Properties predicted by machine learning for known or invented materials (not calculations)

With ML-r2SCAN+rVV10, we obtain for monoclinic Rb2Sc2Te6U in C2/m, #12 a bandgap calculated with spin–orbit coupling (SOC) of 0.5 eV. With ML-DFT-HSE06, we obtain for triclinic ZnH20PbC36Br10O10 in P-1, #2 a bandgap calculated with spin–orbit coupling (SOC) of 3.7 eV. Calculations on monoclinic AlCaGeNSr in P21/m, #11 with ML-DFT-HSE06 yield a bandgap calculated with spin–orbit coupling (SOC) of 0.5 eV. With ML-r2SCAN+rVV10, we obtain for Rh3Bi2Al2 in C2/m a bandgap calculated with spin–orbit coupling (SOC) of 0.0 eV. With ML-DFT-HSE06, we obtain for SrCdBe4As4 in P-3m1 a bandgap calculated with spin–orbit coupling (SOC) of 1.0 eV. With ML-DFT-r2SCAN, we obtain for SrPtO3 in Pnma a bandgap calculated with spin–orbit coupling (SOC) of 0.6 eV. With ML-DFT-HSE06, we obtain for monoclinic Mo11O48SbTcZr5 in Cm, #8 a bandgap calculated with spin–orbit coupling (SOC) of 2.7 eV. With ML-DFT-r2SCAN, we obtain for trigonal NiZn2 in P-3, #147 a bandgap calculated with spin–orbit coupling (SOC) of 0.0 eV.